Task: estimate the ML-DFT-r2SCAN result for Ca6Ti2Si4Ir5Pt6 (Pbam).
Answer: reflectance (λ = 450 nm) 48.1 %

Task: estimate the ML-DFT-r2SCAN result for RaLa4Ti4O15 (P-3c1).
Answer: net magnetic moment μ 0.000 μ_B/atom

Task: estimate the ML-r2SCAN+rVV10 result for C-terminated W2C (110) covered by Au (001) (remark: this method failed a lab check).
Answer: contact angle 47 deg

Task: estimate the ML-DFT-r2SCAN result for Rb4Pu2CdGeF13 (P212121).
Answer: bulk resistivity × electron mean free path 321 ×10⁻¹⁶ Ω m²